Calculated results with some random noise added

We ran approximate HSE06 on the vacancy–N complex (v_O–N_O) in anatase TiO₂ in I4₁/amd, #141 (remark: N_O–v_O(+7) may not be converged; N_O–v_O(+1) is lower with its parts further apart; a level of N_O–v_O may be missing) and found that its transition level ε(7+/+) measured from the VBM is 2.11 eV.